AsMg₃N (Cmcm, no. 63); ML-r2SCAN; predicted band gap: 1.51 eV
CaCl₆InMo (P3̄1c, no. 163); ML-r²SCAN+U; mean electron effective mass: 2.8 electron masses
C₁₇H₁₄CuN₃S (P1̄, no. 2); ML-r²SCAN+rVV10; hole mass: 10.0 m_e
Sc₂Sb/InGaP₂(001); ML-r²SCAN with HSE06 band edges (remark: this method failed a lab check); electron barrier: 0.56 eV